A fitted model's guesses for real and hypothetical materials (not calculations):

ML-r2SCAN+rVV10 run on amorphous Fe44Hf34Y22 oxide (remark: a learned potential made the glass) finished: mass density ρ_m = 6.91 g cm⁻³
ML-r2SCAN run on Lu0.71Si0.15Ni0.14 glass (remark: a learned potential made the glass) finished: mass density ρ_m = 10.61 g cm⁻³
ML-r2SCAN run on Fe0.45Co0.32P0.23 glass (remark: a learned potential made the glass) finished: mass density ρ_m = 7.43 g cm⁻³
ML-r2SCAN+rVV10 run on amorphous Sb0.31Te0.27Se0.26Ge0.16 (remark: a learned potential made the glass) finished: mass density ρ_m = 5.45 g cm⁻³
ML-r2SCAN+rVV10 run on amorphous hafnium zirconium silicon oxynitride (Hf0.91Zr0.06Si0.03O0.8N0.8) (remark: a learned potential made the glass) finished: mass density ρ_m = 9.68 g cm⁻³
ML-r2SCAN+rVV10 run on amorphous Ga0.73Sn0.27O1.64 (remark: a learned potential made the glass) finished: mass density ρ_m = 5.75 g cm⁻³
ML-r2SCAN+rVV10 run on amorphous Al55Ca25Si15Zr5 oxide (remark: a learned potential made the glass) finished: mass density ρ_m = 3.02 g cm⁻³
ML-r2SCAN+rVV10 run on amorphous Se0.76Ge0.15As0.09 (remark: a learned potential made the glass) finished: mass density ρ_m = 4.21 g cm⁻³
ML-r2SCAN+rVV10 run on amorphous silicon calcium aluminum oxynitride (Si0.65Ca0.24Al0.11O0.555N0.767) (remark: a learned potential made the glass) finished: mass density ρ_m = 2.91 g cm⁻³
ML-r2SCAN+rVV10 run on amorphous Zr58Ca42 oxide (remark: a learned potential made the glass) finished: mass density ρ_m = 4.45 g cm⁻³
ML-r2SCAN run on Zr0.66Ni0.18B0.16 glass (remark: a learned potential made the glass) finished: mass density ρ_m = 6.68 g cm⁻³
ML-r2SCAN run on amorphous Ta67Al11Co9W13 (remark: a learned potential made the glass) finished: mass density ρ_m = 15.01 g cm⁻³
ML-r2SCAN+rVV10 run on amorphous Sn0.65Ga0.21Zn0.14O1.76 (remark: a learned potential made the glass) finished: mass density ρ_m = 6.29 g cm⁻³
ML-r2SCAN+rVV10 run on amorphous As81Sn12Zn7 oxide (remark: a learned potential made the glass) finished: mass density ρ_m = 4.39 g cm⁻³
ML-r2SCAN+rVV10 run on amorphous Ge0.46Te0.38Se0.11Si0.05 (remark: a learned potential made the glass) finished: mass density ρ_m = 5.18 g cm⁻³
ML-r2SCAN+rVV10 run on amorphous Ti0.73Si0.27Ox (remark: a learned potential made the glass) finished: mass density ρ_m = 3.35 g cm⁻³
ML-r2SCAN+rVV10 run on amorphous Si0.63B0.22Ge0.1Sr0.05O1.84 (remark: a learned potential made the glass) finished: mass density ρ_m = 2.45 g cm⁻³
ML-r2SCAN+rVV10 run on amorphous In84Zn11As5 oxide (remark: a learned potential made the glass) finished: mass density ρ_m = 6.68 g cm⁻³
ML-r2SCAN+rVV10 run on amorphous silicon lanthanum yttrium oxynitride (Si0.57La0.31Y0.12O0.93N0.57) (remark: a learned potential made the glass) finished: mass density ρ_m = 4.47 g cm⁻³
ML-r2SCAN+rVV10 run on amorphous La51Hf44Zr5 oxide (remark: a learned potential made the glass) finished: mass density ρ_m = 7.49 g cm⁻³
ML-r2SCAN+rVV10 run on amorphous Si0.27Ca0.25Zn0.24Lu0.24O1.39 (remark: a learned potential made the glass) finished: mass density ρ_m = 5.03 g cm⁻³
ML-r2SCAN+rVV10 run on amorphous Ti0.54Ta0.24Hf0.14Si0.08O2.12 (remark: a learned potential made the glass) finished: mass density ρ_m = 5.65 g cm⁻³
ML-r2SCAN+rVV10 run on amorphous La0.67Ti0.19Ba0.14O1.53 (remark: a learned potential made the glass) finished: mass density ρ_m = 5.74 g cm⁻³
ML-r2SCAN+rVV10 run on amorphous Ti65Hf35 oxide (remark: a learned potential made the glass) finished: mass density ρ_m = 6.00 g cm⁻³